Estimated by a model fitted to DFT

At the ML-predicted r²SCAN+rVV10 level, Pm-3m YbIn(100) on R-3m RbHoSe2(10-14) (remark: this method failed a lab check: work of separation) shows a work of interfacial separation of 1 J m-2.
At the ML-predicted r²SCAN+rVV10 level, Fd-3m MgRh2O4(111) on P63mc AlN(0001)A shows a work of interfacial separation of 4.1 J m-2.
According to ML-predicted r²SCAN+rVV10, I-4 ZnAl2Te4(100) on Cmc21 Sr2Nb2O7(010) has a work of interfacial separation of 0.2 J m-2.
At the ML-predicted r²SCAN+rVV10 level, Re(10-10) on top of SrSb2O6(11-20) (remark: this method failed a lab check: work of separation) shows a work of interfacial separation of 3 J m-2.
According to ML-predicted r²SCAN+rVV10, hexagonal NbN(10-11) on top of Ir4Si5(100) has a work of interfacial separation of 3.2 J m-2.
According to ML-predicted r²SCAN+rVV10, P63/mmc V2AlC(0001) on C2221 BaNb2O6(010) (remark: this method failed a lab check: work of separation) has a work of interfacial separation of 2.1 J m-2.
According to ML-predicted r²SCAN+rVV10, Fm-3m Li2Te(111) on P-4m2 InGaP2(100) [zincblende (110)] has a work of interfacial separation of 0.5 J m-2.
According to ML-predicted r²SCAN+rVV10, VB2(10-11) on top of CaBr2(100) (remark: this method failed a lab check: work of separation) has a work of interfacial separation of 0.4 J m-2.
According to ML-predicted r²SCAN+rVV10, P63/mmc Mo2GaC(0001) on R-3m Cs2O(0001) (remark: this method failed a lab check: work of separation) has a work of interfacial separation of 0.5 J m-2.
According to ML-predicted r²SCAN+rVV10, Al(110) on top of ScB2(10-11) has a work of interfacial separation of 2.6 J m-2.
According to ML-predicted r²SCAN+rVV10, I4/mcm Pt3Ge(112) on Fm-3m Co2FeAl(110) has a work of interfacial separation of 3.7 J m-2.
At the ML-predicted r²SCAN+rVV10 level, Ru(0001)/HfSiO4(100) (remark: this method failed a lab check: a work of adhesion's change between two substrates) shows a work of separation (WoS) of 1 J m-2.
At the ML-predicted r²SCAN+rVV10 level, Ta6S(10-1) on top of YAlO3(001) (remark: this method failed a lab check: work of separation) shows a work of interfacial separation of 2.3 J m-2.
At the ML-predicted r²SCAN+rVV10 level, MgSe(100) on top of NaRhO2(0001) shows a work of interfacial separation of 0.6 J m-2.
According to ML-predicted r²SCAN+rVV10, Co(0001)/HfSi(210) (remark: this method has passed no lab check, and failed one on pairs that react) has a work of separation (WoS) of 3.8 J m-2.
According to ML-predicted r²SCAN+rVV10, Pnnm Pd2B(101) on I4/mmm RbAgO(101) (remark: this method failed a lab check: work of separation) has a work of interfacial separation of 0.8 J m-2.
According to ML-predicted r²SCAN+rVV10, Na(110) on top of Y5Ge3(10-10) has a work of interfacial separation of 1 J m-2.
At the ML-predicted r²SCAN+rVV10 level, Pm-3m MgAg(100) on P4/mmm CoPt(100) shows a work of interfacial separation of 3.4 J m-2.
According to ML-predicted r²SCAN+rVV10, YbHg(111) on top of Ti(10-11) has a work of interfacial separation of 2.5 J m-2.
According to ML-predicted r²SCAN+rVV10, Ag(100) on top of GaO2H(100) (remark: this method failed a lab check: work of separation) has a work of interfacial separation of 0.6 J m-2.
According to ML-predicted r²SCAN+rVV10, Cu3Sn(001) on top of tetragonal MoO2(100) has a work of interfacial separation of 0.6 J m-2.
According to ML-predicted r²SCAN+rVV10, Pd(001)/GaPO4(01−12) (remark: this method failed a lab check: a work of adhesion's change between two substrates) has a work of separation (WoS) of 1 J m-2.
At the ML-predicted r²SCAN+rVV10 level, Fm-3m Ir(110) on I4/mmm VNi3(101) shows a work of interfacial separation of 7 J m-2.
According to ML-predicted r²SCAN+rVV10, IrO2(100) on top of NbAu2(11-20) has a work of interfacial separation of 3.7 J m-2.
At the ML-predicted r²SCAN+rVV10 level, WTe2(001) on top of MgAu(110) shows a work of interfacial separation of 0.7 J m-2.
According to ML-predicted r²SCAN+rVV10, Fm-3m Co(111) on P-3m1 MgI2(01-11) (remark: this method failed a lab check: work of separation) has a work of interfacial separation of 0.9 J m-2.
At the ML-predicted r²SCAN+rVV10 level, I4/mmm NbGa3(101) on P4/mmm TiAl(101) shows a work of interfacial separation of 3.3 J m-2.
At the ML-predicted r²SCAN+rVV10 level, In(101)/TiAl-terminated Ti3AlC(111) (remark: this method has passed no lab check, and failed one on pairs that react) shows a work of separation (WoS) of 2.5 J m-2.
According to ML-predicted r²SCAN+rVV10, BiGaO3(100) on top of PbBr2(001) has a work of interfacial separation of 0.4 J m-2.
According to ML-predicted r²SCAN+rVV10, TaN(10-11) [P-62m] on top of CaCN2(01-12) (remark: this method failed a lab check: work of separation) has a work of interfacial separation of 1.1 J m-2.
At the ML-predicted r²SCAN+rVV10 level, Pm-3m LuPd(111) on Pbcm TlF(001) (remark: this method failed a lab check: work of separation) shows a work of interfacial separation of 1.7 J m-2.
At the ML-predicted r²SCAN+rVV10 level, LuPd(110) on top of Pt2Ge3(100) shows a work of interfacial separation of 3 J m-2.